Machine-learning estimates, not calculations

monoclinic HfO2, tellurium in place of one oxygen atom beside niobium at a hafnium site / surrogate HSE06 (remark: shallow levels aren't counted) / CBM-referenced depth of ε(0/-1): 1.4 eV